Machine-learning estimates, not calculations

monoclinic HfO2, extra H atom between lattice sites adjacent to the Zr-on-Hf substitution by ML-estimated HSE06 (remark: shallow levels aren't counted) -> energy of the +1/-1 transition below the conduction band bottom 1.69 eV
α-Al2O3, C_O-Cd_Al complex by ML-HSE06 (remark: shallow levels aren't counted) -> transition level below conduction band (+5/+3) 6.8 eV